Compound & Space group & Method & CBM effective mass [mₑ] \\
\hline
Tb3LuRu4O14 & P1 & ML-r2SCAN & 2.4 \\
Rb5PuO6 & C2/m & ML-r2SCAN & 27 \\
plutonium(VI) oxide & I4/mcm & ML-r2SCAN & 2.8 \\
Ag2CdSb2S6 & C2/c & ML-r2SCAN+rVV10 & 0.6 \\
La2NiPdO6 & R-3 & ML-r2SCAN+U & 1.8 \\
Be4CaO5 & P-1 & ML-r2SCAN+U & 0.6 \\
Ba2SrPt3O6 & P1 & ML-r2SCAN & 1.8 \\
HfTiSe6 & Pm & ML-r2SCAN+rVV10, without spin-orbit coupling, over all directions & 0.5 \\
Fr2NaF6 & I4/mmm & ML-r2SCAN & 13 \\
C5H5F5O2Zn & P-1 & ML-r2SCAN+rVV10 & 5 \\
Rb2VBr2Cl4 & I4/mmm & ML-r2SCAN+U+rVV10 & 3 \\
La3GdO4Br4 & P4mm & ML-r2SCAN & 6 \\
RbHfMg2Zn2AsS5 & P1 & ML-r2SCAN+rVV10 & 0.7 \\
Tl3NbCl7 & P4/mbm & ML-r2SCAN+rVV10 & 2.7 \\
C10H6CuN4NiS4 & P4_2/mmc & ML-r2SCAN+rVV10 & 14 \\
CsLiAuTe3 & C2 & ML-r2SCAN+rVV10 & 0.5 \\
Ba3Tb2O4(O2)2 & Cmce & ML-r2SCAN & 1.0 \\
KYTlGaI6 & R3 & ML-r2SCAN+rVV10 & 1.7 \\
C6H10IRh3 & C2/c & ML-r2SCAN+rVV10 & 2.5 \\
Pb2PdPuO6 & C2/m & ML-r2SCAN & 5 \\
PbHGe & P2_1/c & ML-r2SCAN+rVV10 & 0.23 \\
calcium lanthanum sulphide & Cccm & ML-r2SCAN+rVV10 & 0.6 \\
Rb2AuAs2 & Cmcm & ML-r2SCAN+rVV10 & 0.7 \\
hafnium titanate & P-62c & ML-r2SCAN & 3 \\